Compound & Symmetry & Theory & ion-clamped dielectric constant \\
\hline
Sr$_2$LaTaO$_6$ & No. 12 & ML-r2SCAN & 4.09 \\